Rough figures, taken from calculations and perturbed at random.

Modelling vacancy-assisted diffusion of substitutional tin on silver sites in Ag (No. 225, fcc) with approximate DFT-r2SCAN, one finds that the E_a for diffusion is 1.86 eV.
Note on the vacancy-vacancy pair (V_O–V_O) in rutile SnO2: binding energy E_b (neutral defects, positive = bound) with approximate DFT-HSE06 is about 0.89 eV.
As for AlGaN2 (10-10) with a VPd2 overlayer (remark: this method failed its lab check), the E_c − E_F at the interface with approximate r2SCAN with HSE06 band edges comes out at about 1.20 eV.
In this work, the (+2/+1) double donor level above the valence band for Hf on Y's site next to Zr on Y's site in cubic Y2O3 (Ia-3) at the approximate PBE0 level is 4.92 eV.
The approximate DFT-HSE06 prediction for the E_m along [0 1 0] of manganese interstitial migration in Al2O3 (No. 12, θ-phase, neutral charge state, unpaired electrons: 3) is 0.04 eV.
